Estimated by a model fitted to DFT

We ran ML-r2SCAN+rVV10 on Pm-3m SrMnO3(111) on P63mc GaN(10-10) and found that its work of separation is 2.17 J/m².

When 4H-CdBr₂(0001) [4H polytype]/zircon-type YVO₄(110) is calculated with ML-r2SCAN+rVV10, the work of separation is 0.22 J/m².